Surrogate-model predictions

## Pnma Ni3B(001) on Pmn21 Cu2HgSiS4(110)
estimated r2SCAN+rVV10 results
remark: this method failed a lab check: work of separation
work of separation (WoS): 2.1 J/m2

## copper zinc germanium sulfide (001)/titanium dioxide (112) [I4₁/amd]
estimated r2SCAN+rVV10 results
work of separation (WoS): 0.5 J/m2

## LaGa₂(0001)/Zr₅Al₃C(0001)
estimated r2SCAN+rVV10 results
work of separation (WoS): 3 J/m2

## indium(101)/sodium oxide (111) (antifluorite structure)
estimated r2SCAN+rVV10 results
remark: this method failed a lab check: a work of adhesion's change between two substrates
interfacial cleavage energy: 0.6 J/m2

## yttrium sesquicarbide (100)/lead chlorofluoride (001)
estimated r2SCAN+rVV10 results
remark: this method failed a lab check: work of separation
work of separation (WoS): 1.3 J/m2

## Fm-3m HfO2(110) on P-3m1 La2O3(0001)
estimated r2SCAN+rVV10 results
work of separation (WoS): 2 J/m2

## ruthenium(0001)/Sc-terminated scandium diboride (112̄1) (aluminium diboride structure)
estimated r2SCAN+rVV10 results
remark: this method has passed no lab check, and failed one on pairs that react
interfacial cleavage energy: 3.2 J/m2

## palladium monotelluride (101̄0)/Ca₃SnO(110)
estimated r2SCAN+rVV10 results
remark: this method failed a lab check: work of separation
work of separation (WoS): 1.3 J/m2